Calculated results with some random noise added

The Sc-on-Hf substitution and Mg at a site normally held by Hf side by side in HfO2 (space group Pca21) was studied in approximate HSE06, where its binding energy evaluated at the conduction band's bottom equals -0.4 eV.